However they are worded, all statements below give machine-learned estimates of the named method's results, not calculations or measurements. Some random noise has been added.

We report the surrogate r2SCAN+rVV10 interfacial work of separation for an overlayer of Ir(001) on Bi2O3(010) (bismite structure) with Cl impurities at 7.5e14 cm⁻² at the buried interface (remark: this method failed a lab check: a work of adhesion's change between two substrates) as about 0.58 J/m2.
In the case of a film of Mg(0001) on rock salt-type ZrC(001) with an amount of C equivalent to 1.14 ML at the interface (remark: this method has passed no lab check, and failed one on pairs that react), the relaxed interfacial work of separation from surrogate r2SCAN+rVV10 is 1.1 J/m².
The surrogate r2SCAN value of the separation energy per unit area (after relaxation, impurity kept on the side that minimizes the energy) for Zr-ended ZrB2(0001) (aluminium diboride structure) coated with TiN(001), with S at an areal density of 13.5 nm^-2 at the boundary (remark: not checked against measurements) is 0.47 J/m2.
The predicted impurity-modified work of separation for rutile-type MgF2(100) covered first with Mg at a coverage of 3/4 ML and then with Ga(010) (remark: this method failed a lab check: a work of adhesion's change between two substrates), using surrogate r2SCAN+rVV10, is 1.0 J/m2.
If you need the work of separation for Rh(111) bonded to antifluorite-type Li2O(111) with O at a coverage of 0.62 ML in between (remark: not checked against measurements), surrogate r2SCAN gives 0.73 J/m².
